Machine-learning estimates, not calculations

crystal	space group	system	functional	remark	result
θ-Al2O3	-	Ga at an Al site paired with Sr at an Al site	surrogate HSE06	-	E_B (neutral) 0.06 eV
InGaZnO4	P2/m	Sn_Ga-Fe_i complex, an ordered alloy	estimated HSE06	shallow levels aren't counted	transition level above valence band (+3/+2) 1.16 eV
zinc-blende BAs	-	complex of lithium in place of one boron atom and oxygen replacing an arsenic atom	ML-HSE06	shallow levels aren't counted	transition level below conduction band (0/-1) 1.3 eV
hafnon (HfSiO4)	-	Sn_Hf-Ti_Hf complex	ML-estimated HSE06	-	binding energy (Fermi level at the valence band's top) -0.11 eV
diamond	-	Al_C-Cl_C complex	surrogate HSE06	-	binding energy at E_F = the valence band's top 3.19 eV
zinc-blende GaAs	-	N substituting for As in the first coordination shell of an interstitial Ni atom	ML-estimated HSE06	shallow levels aren't counted	E(+1/0) − E_VBM 0.09 eV
ZnSe	F-43m	migration of interstitial As, zinc-blende, charge +3	ML-predicted r2SCAN	-	migration barrier 1.03 eV
HfO2	-	+1 state of interstitially diffusing Co, polar orthorhombic	estimated HSE06	-	migration barrier 1.97 eV
zircon, ZrSiO4	-	one Li atom in place of a host Si atom directly beside a single Cu interstitial	estimated HSE06	-	binding energy (attraction positive) for Li_Si(-1) + Cu_i(+1) → Li_Si–Cu_i(0) 3.29 eV
2H-AlN	-	Hf_Al-La_Al pair	ML-estimated HSE06	-	binding energy for E_F pinned at the valence band's top -0.32 eV
2H-MoS2	P63/mmc	Be_Mo-P_S complex	ML-HSE06	-	binding energy evaluated at the valence band's top 1.38 eV
α-quartz SiO2	-	interstitial N paired with B at a site normally held by Si at nearest-neighbour distance	ML-estimated HSE06	-	binding energy (positive if they attract) (B_Si(-1) + N_i(+1) → B_Si–N_i(0)) 2.75 eV
Si	Fd-3m	Cd migration by the interstitial mechanism, diamond-cubic, charge +2	ML-r2SCAN	-	migration enthalpy 0.57 eV
MgO	Fm-3m	vacancy of Mg next to interstitial C	ML-HSE06	-	complex binding energy with E_F at the conduction band's bottom -1.16 eV
Ge	Fd-3m	migration of interstitial carbon, diamond-cubic, charge -1	estimated r2SCAN	-	rate-limiting migration barrier 0.48 eV
monoclinic ZrO2	-	single Ag atom replacing Zr immediately neighbouring the C interstitial	ML-predicted HSE06	-	fixed-charge binding energy (q = -3) 0.98 eV
β-Ga2O3	C2/m	complex of one N atom in place of a host O atom and Cd substituting for Ga at nearest-neighbour separation	ML-estimated HSE06	-	fixed-charge binding energy for Cd_Ga(-1) + N_O(0) → Cd_Ga–N_O(-1) -0.12 eV
In0.5Ga0.5As, with In and Ga in alternate (001) planes (the real alloy is mostly random)	-	1NN complex of one S atom in place of a host As atom with one Mg atom in place of a host Ga atom	surrogate HSE06	-	binding energy (positive if they attract) (between neutral defects) 1.36 eV
wurtzite BeO	-	Ti_Be-Zn_Be complex	surrogate HSE06	-	binding energy (positive if they attract) (Ti_Be(0) + Zn_Be(0) → Ti_Be–Zn_Be(0)) 0.32 eV
HfZrO4	Pc	Ca on Zr's site next to Sr on Hf's site, an ordered alloy	ML-predicted HSE06	shallow levels aren't counted	transition level below conduction band (+1/0) 4.9 eV
Si2N2O	Cmc21	P_N-Li_i complex	ML-estimated HSE06	shallow levels aren't counted	+1/-1 ionization level above the VBM 4.79 eV
rhombohedral LaAlO3	R-3c	one Cl atom in an interstitial position and substitutional Re on the La site on neighbouring sites	ML-predicted HSE06	shallow levels aren't counted	energy of the -1/-2 transition above the valence band top 4.47 eV
4H-silicon carbide	P6<sub>3</sub>mc	vanadium in an interstitial position next to a substitutional F impurity at the Si site	ML-estimated HSE	-	E<sub>b</sub> (positive if bound) for (F<sub>Si</sub>–vanadium<sub>i</sub>)<sup>2-</sup> formed from F<sub>Si</sub><sup>1-</sup> + vanadium<sub>i</sub><sup>1-</sup> 4.08 eV
hexagonal La2O3	-	vacancy-assisted Cl on O sites (with V_O) in the +1 charge state	surrogate r2SCAN	-	hopping barrier for long-range diffusion 2.6 eV
2H-WS2	-	La at a site normally held by W directly beside the W vacancy	surrogate HSE06	shallow levels aren't counted	transition level above valence band (0/-1) 0.55 eV
Cu2O	Pn-3m	complex of a cobalt interstitial and a lithium interstitial	ML-estimated HSE06	shallow levels aren't counted	+2/+1 level relative to the VBM 0.94 eV
zinc-blende SiGe	F-43m	Al on Ge's site next to B on Ge's site, an ordered alloy	ML-HSE06	-	pair binding energy (Al_Ge(-1) + B_Ge(-1) → Al_Ge–B_Ge(-2)) -0.27 eV
YOF	-	diffusing N interstitials in the -1 charge state, rhombohedral	estimated r2SCAN	-	migration barrier 1.54 eV
fluorite-type CoSi2	-	Sn_Si–V_Si complex	estimated r2SCAN	-	diffusion barrier 2.09 eV
B4 ZnO	-	indium at a zinc site next to an extra, interstitial nickel atom	estimated HSE06	-	neutral binding energy 0.03 eV
zinc-blende CdTe	-	P atom occupying a Cd site beside Al on the Cd site	ML-predicted HSE06	-	complex binding energy, Al_Cd(+1) + P_Cd(-1) → Al_Cd–P_Cd(0) 0.47 eV
cubic CeO2	-	C_Ce-Hf_Ce pair	estimated HSE06	shallow levels aren't counted	E_C − ε(+1/0) 2.61 eV